Approximate values: calculated results with some random noise added.

We consider H_i at the AlAs/GaAs(001) heterointerface (2D concentration of 1.56×10¹⁴ atoms per cm²) (remark: a nearly equal site gives another shift), for which the approximate DFT-r2SCAN segregation energy (from the interior of GaAs) is about -0.1 eV.
The entry for Cu_i at the GaP/Si(001) heterointerface (2D concentration of 1.69×10¹⁴ atoms per cm²) records the approximate DFT-HSE06 segregation energy (from the interior of GaP) as -0.71 eV.
The approximate DFT-HSE06 functional places the segregation energy (from the interior of Ge) for Te_Ge or Te_Si at the Ge/Si(110) interface (2D concentration of 1.59×10¹⁴ atoms per cm²) at 0.05 eV.
The approximate DFT-r2SCAN data give the segregation energy (from the interior of Si) for B_Ge or B_Si at the Ge/Si(110) interface (2D concentration of 1.59×10¹⁴ atoms per cm²) as -0.4 eV.
Our approximate DFT-r2SCAN estimate of the segregation energy (from the interior of Si0.5Ge0.5) for F_i at the Si$_{0.5}$Ge$_{0.5}$/Ge(001) heterointerface (2D concentration of 0.78×10¹⁴ atoms per cm²) (remark: the alloy is an ordered stand-in) is -0.08 eV.
The segregation energy (from the interior of In0.25Ga0.75N) obtained with approximate DFT-r2SCAN for selenium occupying the nitrogen site at the boundary between the In$_{0.25}$Ga$_{0.75}$N layer and the underlying GaN(0001) (2D concentration of 0.95×10¹⁴ atoms per cm²) is -0.2 eV.
We consider interfacial Sn occupying Al or Ga lattice sites in the Al$_{0.25}$Ga$_{0.75}$N/GaN(0001) heterostructure (2D concentration of 2.85×10¹⁴ atoms per cm²), for which the approximate DFT-r2SCAN segregation energy (from the interior of Al0.25Ga0.75N) is about -0.08 eV.
Within approximate DFT-HSE06, the segregation energy (from the interior of Ge) for Bi in place of Ge at the interface of GaAs on Ge(001) (1.55×10¹⁴ per cm²) comes to -0.1 eV.
Within approximate DFT-HSE06, the segregation energy (from the interior of Ge) for the Ge/Si$_{0.25}$Ge$_{0.75}$(001) heterojunction with an interfacial Ge or Si atom replaced by Mg (2D concentration of 1.59×10¹⁴ atoms per cm²) (remark: the alloy is an ordered stand-in) comes to 0.03 eV.
In the case of S incorporated on Ge or Si sites at the boundary between the Si$_{0.5}$Ge$_{0.5}$ layer and the underlying Si(111) (2D concentration of 0.65×10¹⁴ atoms per cm²) (remark: the alloy is an ordered stand-in), the segregation energy (from the interior of Si) from approximate DFT-r2SCAN is about 0.08 eV.
With exchange and correlation described by approximate DFT-r2SCAN, the segregation energy (from the interior of In0.5Al0.5As) for B in place of Al, Ga or In at the interface of In0.5Al0.5As on In0.5Ga0.5As(001) (1.44×10¹⁴ per cm²) is -0.1 eV.
The approximate DFT-r2SCAN result for the segregation energy (from the interior of Si) of Tl incorporated on Ge or Si sites at the boundary between the Si$_{0.75}$Ge$_{0.25}$ layer and the underlying Si(001) (2D concentration of 0.84×10¹⁴ atoms per cm²) (remark: the alloy is an ordered stand-in) is -0.09 eV.
Q: What is the approximate DFT-HSE06 segregation energy (from the interior of GaAs) for nitrogen occupying the arsenic site at the boundary between the AlAs layer and the underlying GaAs(001) (2D concentration of 1.56×10¹⁴ atoms per cm²)? A: -1.26 eV.
The approximate DFT-r2SCAN functional places the segregation energy (from the interior of Si) for In incorporated on Ge or Si sites at the boundary between the Si$_{0.5}$Ge$_{0.5}$ layer and the underlying Si(110) (2D concentration of 1.19×10¹⁴ atoms per cm²) (remark: the alloy is an ordered stand-in) at -0.22 eV.
For In in place of Si at the interface of GaP on Si(001) (0.84×10¹⁴ per cm²), approximate DFT-r2SCAN gives the segregation energy (from the interior of Si) as -0.87 eV.
Here the segregation energy (from the interior of Si) for Tl incorporated on Ge or Si sites at the boundary between the Si$_{0.5}$Ge$_{0.5}$ layer and the underlying Si(111) (2D concentration of 0.65×10¹⁴ atoms per cm²) (remark: the alloy is an ordered stand-in) is given by approximate DFT-r2SCAN as about -0.1 eV.
Density functional theory with approximate DFT-r2SCAN puts the segregation energy (from the interior of InP) for interfacial B occupying Al or In lattice sites in the In$_{0.5}$Al$_{0.5}$As/InP(001) heterostructure (2D concentration of 1.43×10¹⁴ atoms per cm²) at about 0.0 eV.
Q: What is the approximate DFT-r2SCAN segregation energy (from the interior of Si0.5Ge0.5) for Cu_i at the Si$_{0.5}$Ge$_{0.5}$/Ge(001) heterointerface (2D concentration of 1.55×10¹⁴ atoms per cm²) (remark: another sort of site lies lower; the alloy is an ordered stand-in)? A: 0.06 eV.
